Machine-learning estimates, not calculations

α-aluminium oxide in R-3c, no. 167, Cl interstitial defect neighboring Sc substituting for Al by surrogate HSE => binding energy (positive if they attract) (Sc_Al(0) + Cl_i(0) → Sc_Al–Cl_i(0)) 0.6 eV
beta-Ga2O3 in C2/m, Zn on Ga's site next to interstitial O by surrogate HSE => binding energy (positive if they attract) (Zn_Ga(+1) + O_i(+1) → Zn_Ga–O_i(+2)) 0.43 eV
gallium antimonide (GaSb), Ga-on-Sb antisite defect neighboring F substituting for Sb by estimated HSE => binding energy (positive if they attract) (between neutral defects) 1.22 eV
gallium(III) nitride (GaN), Y substituting for Ga neighboring In substituting for Ga by surrogate HSE => binding energy (positive if they attract) (between neutral defects) -0.05 eV
cubic BAs in F-43m, Ga on B's site next to Lu on B's site by surrogate HSE => binding energy (positive if they attract) (between neutral defects) -0.11 eV
ordered Hf0.5Zr0.5O2 in Pc, no. 7, Mn interstitial defect neighboring a C interstitial defect, atomically ordered alloy by estimated HSE => binding energy (positive if they attract) (C_i(-1) + Mn_i(0) → C_i–Mn_i(-1)) 1.48 eV
β-Si3N4 in P63/m, Sn on Si's site next to interstitial H by ML-predicted HSE => binding energy (positive if they attract) (Sn_Si(-2) + H_i(-1) → Sn_Si–H_i(-3)) -0.71 eV
low quartz (silicon dioxide), N interstitial defect neighboring N substituting for O by surrogate HSE => binding energy (positive if they attract) (N_O(-1) + N_i(-1) → N_O–N_i(-2)) -0.83 eV